Formula; Symmetry; Case; Theory; Remark; Result
C2H5BrN6PbS; P21/c; -; ML-r2SCAN+rVV10 shifted to the HSE06 gap; -; static refractive index n(0) 1.97
Sc2MnMg2Se6; C2/m, no. 12; -; ML-DFT-r2SCAN; -; bulk modulus −V(∂P/∂V) 59 GPa
Bi2HgTa5; P4/mmm, no. 123; -; ML-DFT-r2SCAN; -; elastic stiffness C13 35 GPa
Ba3CeSn2O9; P-3m1; -; ML-r2SCAN shifted to the HSE06 gap; -; static refractive index n(0) 1.99
C6H13Ag2NO5; Fdd2; -; ML-r2SCAN+rVV10; -; energy of the next conduction band above the lowest one 0.07 eV
Cd4BaS5; C2/m, no. 12; -; ML-DFT-r2SCAN; -; predicted minimum vertical gap between the valence and conduction bands 1.66 eV
46Ga2O3–38.7WO3–15.3In2O3 glass (mol%); -; -; ML-r2SCAN+rVV10; a learned potential made the glass; average cation CN 4.88
MgAu6Fe; P4/mmm, no. 123; -; ML-DFT-r2SCAN; -; current spin polarisation P 29 %
SrC2 (strontium carbide); I-4m2, no. 119; -; ML-DFT-r2SCAN; -; mass per unit volume 3.09 g cm⁻³
Fe2Ni3AsPt6; Pm; -; ML-DFT-r2SCAN; -; spin polarization at the Fermi level -47 %
MgNi2Au; P4/mmm; -; ML-DFT-r2SCAN; -; electronic density of states N(EF) with SO coupling 0.67 per eV per atom
gittinsite (ZrCaSi2O7); -; Ta(Si); ML-r2SCAN with HSE06 band edges; further charges may be stable; transition level ε(0/-) measured down from the CBM 0.78 eV